According to ML-r2SCAN meta-GGA, a Sn<sub>3</sub>Te<sub>6</sub>Y<sub>2</sub>(20-1) slab (space group C2/m) (from the bulk band edges) has an ionisation energy of 4.39 eV. According to ML-r2SCAN meta-GGA, a BC<sub>2</sub>N(010) slab (space group Cm) (from the bulk band edges) has an ionisation energy of 5.71 eV. According to ML-HSE06 hybrid DFT, the (110) surface of Ca4B6O12Te (space group I-43m) (from the bulk band edges) has an ionisation energy of 6.42 eV. According to ML-HSE06 hybrid DFT, a CeO<sub>6</sub>UV(2-1-16) slab (space group P-31c) (from the bulk band edges) has an ionisation energy of 5.36 eV. At the ML-HSE06 hybrid DFT level, a Wadsley–Roth Nb<sub>9</sub>O<sub>25</sub>V(120) slab (from the bulk band edges) shows an ionisation energy of 8.68 eV. According to ML-r2SCAN+U, the (001) surface of CaFe2(Ta2O7)2 (space group P-1) (from the bulk band edges) has an ionisation energy of 7.31 eV. According to ML-r2SCAN meta-GGA, a chalcopyrite BCuS<sub>2</sub>(110) slab (from the bulk band edges) has an ionisation energy of 5.29 eV. According to ML-HSE06 hybrid DFT, the (31-1) surface of Pb2Ti3O8 (space group C2/m) (from the bulk band edges) has an ionisation energy of 6.10 eV. According to ML-r2SCAN meta-GGA, an ordered Cs<sub>1.5</sub>K<sub>0.5</sub>MoO<sub>4</sub>(01-11) slab (space group P-3m1) (from the bulk band edges) has an ionisation energy of 5.59 eV. At the ML-HSE06 hybrid DFT level, an AgInO<sub>5</sub>Te(100) slab (space group C2/c) (from the bulk band edges) shows an ionisation energy of 6.77 eV. At the ML-r2SCAN+rVV10 level, a BaCu<sub>2</sub>Te<sub>2</sub>(103) slab (space group I4<sub>1</sub>/amd) (from the bulk band edges) shows an ionisation energy of 4.37 eV. According to ML-HSE06 hybrid DFT, an Ag<sub>3</sub>As<sub>6</sub>S<sub>15</sub>Sc<sub>5</sub>Te<sub>3</sub>(10-14) slab (space group R-3m) (from the bulk band edges) has an ionisation energy of 5.34 eV. At the ML-r2SCAN meta-GGA level, the (201) surface of CdV2O6 (space group C2/m) (from the bulk band edges) shows an ionisation energy of 8.08 eV. At the ML-r2SCAN meta-GGA level, an O<sub>16</sub>Sn<sub>7</sub>Ti(111) slab (space group P-1) (from the bulk band edges) shows an ionisation energy of 7.96 eV. According to ML-r2SCAN+U, a Ba<sub>2</sub>Co<sub>3</sub>F<sub>10</sub>(201) slab (space group C2/m) (from the bulk band edges) has an ionisation energy of 6.22 eV. According to ML-r2SCAN+rVV10, a PdS<sub>3</sub>(111) slab (space group P2<sub>1</sub>/m) (from the bulk band edges) has an ionisation energy of 5.42 eV. According to ML-r2SCAN meta-GGA, a MgP<sub>2</sub>Sn(001) slab (space group P-4m2) (from the bulk band edges) has an ionisation energy of 5.24 eV. At the ML-r2SCAN meta-GGA level, a CuInN<sub>2</sub>(01-18) slab (space group R-3m) (from the bulk band edges) shows an ionisation energy of 4.63 eV. At the ML-HSE06 hybrid DFT level, the (010) surface of Tb2ScCrS6 (space group P21/c) (from the bulk band edges) (remark: 4f levels left out) shows an ionisation energy of 6.56 eV. According to ML-r2SCAN+rVV10, a Ba<sub>15</sub>Mg<sub>5</sub>O<sub>16</sub>Te<sub>4</sub>(31-2) slab (space group P2<sub>1</sub>/c) (from the bulk band edges) has an ionisation energy of 3.12 eV. At the ML-r2SCAN+rVV10 level, an Ag<sub>2</sub>O<sub>3</sub>Si(01-1) slab (space group P-1) (from the bulk band edges) shows an ionisation energy of 5.81 eV. At the ML-r2SCAN meta-GGA level, an InKMgS<sub>3</sub>(131) slab (space group Cmcm) (from the bulk band edges) shows an ionisation energy of 5.79 eV. According to ML-HSE06 hybrid DFT, the (001) surface of TmNa(CO3)2 (space group C2/c) (from the bulk band edges) (remark: 4f levels left out) has an ionisation energy of 8.18 eV. According to ML-HSE06 hybrid DFT, an InNaO<sub>7</sub>P<sub>2</sub>(010) slab (space group P2<sub>1</sub>/c) (from the bulk band edges) has an ionisation energy of 8.69 eV. According to ML-HSE06 hybrid DFT, a NiRb<sub>2</sub>S<sub>4</sub>W(001) slab (space group Fddd) (from the bulk band edges) has an ionisation energy of 4.35 eV. According to ML-r2SCAN meta-GGA, a scheelite GeO<sub>4</sub>Zr(110) slab (from the bulk band edges) has an ionisation energy of 7.86 eV. According to ML-r2SCAN+rVV10, an ordered W<sub>0.5</sub>Mo<sub>0.5</sub>Se<sub>2</sub>(010) slab (space group Amm2) (from the bulk band edges) has an ionisation energy of 5.17 eV. At the ML-HSE06 hybrid DFT level, an O<sub>5</sub>Pb<sub>2</sub>Zn(010) slab (space group Cmcm) (from the bulk band edges) shows an ionisation energy of 7.81 eV. According to ML-HSE06 hybrid DFT, a DyNaSe<sub>2</sub>(10-14) slab (space group R-3m) (from the bulk band edges) (remark: 4f levels left out) has an ionisation energy of 5.50 eV. According to ML-r2SCAN meta-GGA, a C<sub>11</sub>H<sub>8</sub>Cl<sub>2</sub>N<sub>2</sub>O<sub>2</sub>(010) slab (space group P-1) (from the bulk band edges) has an ionisation energy of 5.53 eV. According to ML-r2SCAN+rVV10, the (0001) surface of Co(O2)F3 (space group P-62c) (from the bulk band edges) has an ionisation energy of 8.37 eV. According to ML-r2SCAN meta-GGA, a Mg<sub>2</sub>N<sub>3</sub>Sb(31-2) slab (space group C2/c) (from the bulk band edges) has an ionisation energy of 4.69 eV.